Estimated by a model fitted to DFT

[ML-estimated r²SCAN+rVV10] hcp Os (10-10)/tetragonal TeO2 (101) stack (remark: this method failed a lab check: work of separation): work of separation W_sep = 1.51 J m⁻²
[ML-estimated r²SCAN+rVV10] CsCl-type YbIn (100)/cubic Laves phase PrPt2 (110) stack: work of separation W_sep = 3 J m⁻²
[ML-estimated r²SCAN+rVV10] 4H-CdBr2 (0001)/tetragonal BaHI (001) stack: work of separation W_sep = 0.18 J m⁻²
[ML-estimated r²SCAN+rVV10] Si-terminated Mo5Si3 (110) covered by Cu3Au (111) (remark: this method has passed no lab check, and failed one on pairs that react): work of separation W_sep = 2.68 J m⁻²
[ML-estimated r²SCAN+rVV10] tetragonal MgF2 (110)/rhombohedral NaLuS2 (0001) stack: work of separation W_sep = 0.46 J m⁻²
[ML-estimated r²SCAN+rVV10] bcc Na (110)/TaN (10-11) [P-62m] stack: work of separation W_sep = 1.25 J m⁻²
[ML-estimated r²SCAN+rVV10] Ta2O5 (110) covered by Zn (0001) (remark: this method failed a lab check: a work of adhesion's change between two substrates): work of separation W_sep = 0.69 J m⁻²
[ML-estimated r²SCAN+rVV10] hexagonal NaO (10-10)/cubic Rb2Te (110) stack: work of separation W_sep = 0.88 J m⁻²
[ML-estimated r²SCAN+rVV10] orthorhombic Fe3C (110)/L12 VRh3 (111) stack: work of separation W_sep = 4.6 J m⁻²
[ML-estimated r²SCAN+rVV10] CrB-type TaB (010)/monoclinic MoO2 (100) stack: work of separation W_sep = 3.4 J m⁻²
[ML-estimated r²SCAN+rVV10] hexagonal Pt2B (0001)/eulytite-type Bi4Ge3O12 (100) stack (remark: this method failed a lab check: work of separation): work of separation W_sep = 1.15 J m⁻²
[ML-estimated r²SCAN+rVV10] monoclinic NbAs2 (20-1)/cubic V3Sb (100) stack: work of separation W_sep = 3.03 J m⁻²
[ML-estimated r²SCAN+rVV10] orthorhombic In4Te3 (010)/cubic C (111) stack: work of separation W_sep = 1.41 J m⁻²
[ML-estimated r²SCAN+rVV10] cubic SrTl (110)/hexagonal Zr5Si3 (10-10) stack: work of separation W_sep = 2.2 J m⁻²
[ML-estimated r²SCAN+rVV10] cubic Ca (110)/orthorhombic Ir3Si4 (100) stack: work of separation W_sep = 2.26 J m⁻²
[ML-estimated r²SCAN+rVV10] hexagonal Sc5Ge3 (10-10)/perovskite Ti3AlN (110) stack: work of separation W_sep = 3.43 J m⁻²
[ML-estimated r²SCAN+rVV10] tetragonal CuAu (110)/half-Heusler ThNiSn (110) stack (remark: this method failed a lab check: work of separation): work of separation W_sep = 2.57 J m⁻²
[ML-estimated r²SCAN+rVV10] hexagonal LaGa2 (10-11)/orthorhombic TiGe2 (111) stack: work of separation W_sep = 1.85 J m⁻²
[ML-estimated r²SCAN+rVV10] α-W (100)/hexagonal BaAgSb (10-12) stack (remark: this method failed a lab check: work of separation): work of separation W_sep = 2.13 J m⁻²
[ML-estimated r²SCAN+rVV10] B2 TbMg (100)/orthorhombic Pd3B (001) stack: work of separation W_sep = 3.49 J m⁻²
[ML-estimated r²SCAN+rVV10] C15 LuIr2 (100)/hexagonal SrCuAs (10-10) stack (remark: this method failed a lab check: work of separation): work of separation W_sep = 2.24 J m⁻²
[ML-estimated r²SCAN+rVV10] cementite-type Cr3C (010)/rhombohedral CaCO3 (0001) stack (remark: this method failed a lab check: work of separation): work of separation W_sep = 1.54 J m⁻²
[ML-estimated r²SCAN+rVV10] CsCl-type SmRh (100)/α-Al (100) stack: work of separation W_sep = 4.23 J m⁻²
[ML-estimated r²SCAN+rVV10] trigonal BaMg2As2 (0001)/orthorhombic Sb2S3 (100) stack: work of separation W_sep = 0.43 J m⁻²